Approximate values: calculated results with some random noise added.

The short answer is that the approximate r2SCAN+rVV10 with HSE06 band edges n-SBH for the monolayer molybdenum diselenide/titanium ditelluride interface (remark: this method failed a lab check: a barrier's change between two contacts, against spectra) is 1.31 eV.
We consider the Co$_2$MnSn(110)/tetragonal barium titanate (100) interface (remark: this method failed a lab check: a barrier's change between two metals on one substrate), for which the approximate r2SCAN+rVV10 with HSE06 band edges p-SBH is 2.80 eV.
The segregation energy relative to the bulk for B substituting for Si in plane 3 (site 2, 4 Si neighbors) at the a-Ti$_{0.50}$Si$_{0.50}$/Si interface, sample 26, according to approximate r2SCAN (Ansatz, unrelaxed, k points: 2), is -1.33 eV.
[approximate r2SCAN with HSE06 band edges] The p-SBH for silicon(001) with a rhenium diboride overlayer (remark: this method failed its lab check) is 0.50 eV.
For reference, the approximate r2SCAN meta-GGA energy with respect to the main interfacial site when replacing aluminum in the first atomic layer of AlAs for Fe in place of Al or Ga at the interface of AlAs on GaAs(001) (1.56×10¹⁴ per cm²) is 0.0 eV.
In the approximate HSE06 hybrid DFT description of a H–Ga defect pair ($\mathrm{H_{i}}$–$\mathrm{Ga_{Al}}$) in theta-Al$_2$O$_3$, the association energy (positive = bound) for neutral defects is 0.3 eV.
[approximate r2SCAN meta-GGA] The ΔE for impurity transfer (bulk Si → bulk Si$_{0.75}$Ge$_{0.25}$) for Si$_{0.75}$Ge$_{0.25}$ on (001) Si with Ga substitution for either Ge or Si at the interface (1.69×10¹⁴ per cm²) (remark: the alloy is an ordered stand-in) is -0.2 eV.
Here the upper bound on the 3D migration barrier for Be migration by the interstitial mechanism in GaN (P63mc, wurtzite, charge +2) is given by approximate r2SCAN meta-GGA as 1.97 eV.
Note on a Si–N defect pair ($\mathrm{Si_{In}}$–$\mathrm{N_{O}}$) in bixbyite In$_2$O$_3$ (Ia$\bar{3}$) (remark: the host may rearrange around N_O–Si_In(+2)): charge-state transition level (+2/0) under the CBM with approximate HSE06 hybrid DFT is about 0.24 eV.
Next is the monolayer MoSi$_2$N$_4$/molybdenum(110) interface, where approximate r2SCAN+rVV10 puts the ideal work of separation (unrelaxed) at about 0.86 J/m².
The table lists the approximate HSE06 hybrid DFT energy of segregation to the interface from within In$_{0.25}$Ga$_{0.75}$As for In$_{0.25}$Ga$_{0.75}$As on GaAs(001) with H incorporated interstitially at the interface (1.56×10¹⁴ per cm²) as about 0.1 eV.
Modelling a Fe–Al defect pair ($\mathrm{Fe_{Ga}}$–$\mathrm{Al_{Ga}}$) in β-Ga$_2$O$_3$ with approximate HSE06 hybrid DFT, one finds that the association energy (positive = bound) for E$_F$ at the CBM is about 0.7 eV.
Within the approximate HSE06 hybrid DFT approximation, the charge-state transition level (+1/−1) under the CBM for interstitial H ($\mathrm{H_{i}}$) in HfSiO$_4$ (I4$_1$/amd) takes the value 2.63 eV.
For Si$_{0.75}$Ge$_{0.25}$ on (001) Si with Pb substitution for either Ge or Si at the interface (1.69×10¹⁴ per cm²) (remark: the alloy is an ordered stand-in), approximate r2SCAN meta-GGA gives the dopant energy on the Si lattice site in the second Si atomic layer from the interface, relative to the primary interface site as about 0.03 eV.
